Machine-learning estimates (not calculations)

We ran ML-r2SCAN+rVV10 on hafnium titanium strontium oxynitride glass (Ti/(Hf+Ti+Sr) = 0.27, Sr/(Hf+Ti+Sr) = 0.13, N/(N+O) = 0.06) (remark: a learned potential made the glass) and found that its mean coordination of the cations is 6.20. When amorphous Si60Hf40 oxide is calculated with ML-r2SCAN+rVV10 (remark: a learned potential made the glass), the mean coordination of the cations is 4.71. We ran ML-r2SCAN+rVV10 on Ta0.72Zn0.28O2.08 glass (remark: a learned potential made the glass) and found that its mean coordination of the cations is 5.35. We ran ML-r2SCAN+rVV10 on amorphous Mg37Si32Al31 oxide (remark: a learned potential made the glass) and found that its mean coordination of the cations is 4.42. When amorphous Al76Y13Hf11 oxide is calculated with ML-r2SCAN+rVV10 (remark: a learned potential made the glass), the mean coordination of the cations is 5.03. We ran ML-r2SCAN+rVV10 on Ti0.55Zn0.45O1.55 glass (remark: a learned potential made the glass) and found that its mean coordination of the cations is 5.12. We ran ML-r2SCAN+rVV10 on amorphous Si66Ba25B9 oxynitride with 55% N (remark: a learned potential made the glass) and found that its mean coordination of the cations is 4.71. We ran ML-r2SCAN+rVV10 on Hf0.84Ta0.16O2.08 glass (remark: a learned potential made the glass) and found that its mean coordination of the cations is 6.38. When amorphous Al70Hf18Si12 oxynitride with 44% N is calculated with ML-r2SCAN+rVV10 (remark: a learned potential made the glass), the mean coordination of the cations is 4.54. We ran ML-r2SCAN+rVV10 on germanium oxynitride glass (N/(N+O) = 0.19) (remark: a learned potential made the glass) and found that its mean coordination of the cations is 4.18. We ran ML-r2SCAN+rVV10 on amorphous Ge51Zr20Sr19Si10 oxynitride with 16% N (remark: a learned potential made the glass) and found that its mean coordination of the cations is 5.11. We ran ML-r2SCAN+rVV10 on amorphous Nb38Ti33Sr22Zr7 oxide (remark: a learned potential made the glass) and found that its mean coordination of the cations is 6.08. When amorphous In56Te30Zn14 oxide is calculated with ML-r2SCAN+rVV10 (remark: a learned potential made the glass), the mean coordination of the cations is 5.01. We ran ML-r2SCAN+rVV10 on amorphous Al80Y13B7 oxynitride with 50% N (remark: a learned potential made the glass) and found that its mean coordination of the cations is 4.32. We ran ML-r2SCAN+rVV10 on Sn0.53In0.25Al0.22O1.77 glass (remark: a learned potential made the glass) and found that its mean coordination of the cations is 5.59. When amorphous Zr50Ba27Hf23 oxide is calculated with ML-r2SCAN+rVV10 (remark: a learned potential made the glass), the mean coordination of the cations is 6.48. We ran ML-r2SCAN+rVV10 on amorphous Al70Ca17Si13 oxynitride with 24% N (remark: a learned potential made the glass) and found that its mean coordination of the cations is 4.56. When Ta0.45Si0.35Al0.2O2.12 glass is calculated with ML-r2SCAN+rVV10 (remark: a learned potential made the glass), the mean coordination of the cations is 4.64. We ran ML-r2SCAN+rVV10 on amorphous Al79La21 oxynitride with 41% N (remark: a learned potential made the glass) and found that its mean coordination of the cations is 4.67. We ran ML-r2SCAN+rVV10 on Ta0.81Sr0.1Al0.09O2.26 glass (remark: a learned potential made the glass) and found that its mean coordination of the cations is 5.72. We ran ML-r2SCAN+rVV10 on amorphous Si71Fe25B4 oxynitride with 14% N (remark: a learned potential made the glass) and found that its mean coordination of the cations is 4.07. When amorphous Al50Si37Ta13 oxide is calculated with ML-r2SCAN+rVV10 (remark: a learned potential made the glass), the mean coordination of the cations is 4.37. We ran ML-r2SCAN+rVV10 on amorphous Ti67Ag21Zn12 oxide (remark: a learned potential made the glass) and found that its mean coordination of the cations is 5.54. We ran ML-r2SCAN+rVV10 on amorphous Nb35Se28Ti24Te13 oxide (remark: a learned potential made the glass) and found that its mean coordination of the cations is 4.91.